Estimates for ideal, clean interfaces

Crystal & Method & Remark & W_sep [J m⁻²] \\
\hline
CuAu(001) grown on TaSi2(0001) & estimated r²SCAN+rVV10 & - & 3.78 \\
HfRu(100) grown on Cu3Sn(100) & estimated r²SCAN+rVV10 & - & 3.38 \\
NiSi2(111) grown on NaScO2(0001) & estimated r²SCAN+rVV10 & this method failed a lab check: work of separation & 0.56 \\
Nb3Pt(100) grown on NaF(100) & estimated r²SCAN+rVV10 & this method failed a lab check: work of separation & 0.76 \\
Zn(0001)–BaSO4(100) interface & estimated r²SCAN+rVV10 & this method failed a lab check: a work of adhesion's change between two substrates & 0.33 \\
Ta(110)–ReB2(11−20) interface & estimated r²SCAN+rVV10 & this method has passed no lab check, and failed one on pairs that react & 5.77 \\
Hf(0001)–NiGe(111) interface & estimated r²SCAN+rVV10 & this method has passed no lab check, and failed one on pairs that react & 3.81 \\
Ti3Ge(110) grown on InTaO4(010) & estimated r²SCAN+rVV10 & this method failed a lab check: work of separation & 2.92 \\
NbGe2(0001) grown on Mg3Sb2(01-11) & estimated r²SCAN+rVV10 & this method failed a lab check: work of separation & 1.12 \\
RhSi(110) grown on CuInS2(110) & estimated r²SCAN+rVV10 & this method failed a lab check: work of separation & 1.19 \\
Ti2AlN(10-10) grown on In(110) & estimated r²SCAN+rVV10 & - & 1.62 \\
Pt2Ge3(100) grown on Cu2MgSiSe4(110) & estimated r²SCAN+rVV10 & this method failed a lab check: work of separation & 1.05 \\
ScAl3(110) grown on YGe3(010) & estimated r²SCAN+rVV10 & - & 2.65 \\
CdTe(111)B grown on hexagonal BN(0001) & estimated r²SCAN+rVV10 & - & 0.32 \\
Ni2Si(101) grown on YZn(100) & estimated r²SCAN+rVV10 & - & 3.49 \\
Pd(001) on MoSi-ended Mo3Si(001) (A15 structure) & estimated r²SCAN+rVV10 & this method has passed no lab check, and failed one on pairs that react & 4.39 \\
R-3m Bi(01-15) on Pm-3m TiTc(100) & estimated r²SCAN+rVV10 & - & 2.48 \\
Cu2ZnSnSe4(001) grown on ZnAl2Se4(100) & estimated r²SCAN+rVV10 & - & 0.57 \\
MnSb(10-10) grown on cubic PbTiO3(110) & estimated r²SCAN+rVV10 & this method failed a lab check: work of separation & 1.37 \\
tetragonal YSi2(001) grown on Ba3SnO(100) & estimated r²SCAN+rVV10 & - & 1.64 \\
ScPt3(100) grown on FeCo(110) & estimated r²SCAN+rVV10 & - & 3.98 \\
NbIr(100) grown on Ru7B3(10-10) & estimated r²SCAN+rVV10 & - & 5.56 \\
In(001) grown on BaAg5(11-21) & estimated r²SCAN+rVV10 & - & 1.53 \\
rhombohedral GeTe(11-20) grown on Ba2ZrO4(001) & estimated r²SCAN+rVV10 & - & 0.44 \\
Hf(0001)–BaO(001) interface & estimated r²SCAN+rVV10 & this method failed a lab check: a work of adhesion's change between two substrates & 1.46 \\
Fm-3m HgPo(100) on P63/mmc WB2(10-12) & estimated r²SCAN+rVV10 & - & 1.57 \\
Ga(010) on Si3N4(10−10) (α-silicon nitride structure) & estimated r²SCAN+rVV10 & this method failed its lab check & 2.11 \\
Pnma TiSi(110) on P-3m1 TiSe2(0001) & estimated r²SCAN+rVV10 & - & 0.89 \\
AlB2(0001) grown on CaF2(111) & estimated r²SCAN+rVV10 & this method failed a lab check: work of separation & 0.4 \\
P6/mmm ScB2(0001) on P63/mmc Hf2S(0001) & estimated r²SCAN+rVV10 & - & 7.15 \\
LiC(101) grown on La2O2S(01-11) & estimated r²SCAN+rVV10 & - & 0.96 \\
YZn(110) grown on LiAlGe(110) & estimated r²SCAN+rVV10 & this method failed a lab check: work of separation & 1.94 \\